# Properties predicted by machine learning for known or invented materials (not simulated directly)

Ba4NaSr4LiAu2O12 (I-4), Li on Ba's site, in the growth that favours it most; ML-r2SCAN with HSE06 band edges (remark: further charges may be stable); formation energy in the -1 charge state with the Fermi level at the valence band maximum: 2.46 eV
orthorhombic Pt3Rh3Ag2 (Fmm2); ML-DFT-r2SCAN; electronic density of states at the Fermi level N(EF): 1.09 per eV per atom
orthorhombic MgSb (Pbca); ML-r2SCANh; estimated electronic band gap Eg with SOC included: 1.23 eV
rhombohedral Ga7Fe15CoSn7Ge21 (R-3m); ML-DFT-r2SCAN; Im ε_inter at ħω = 0.5 eV: 51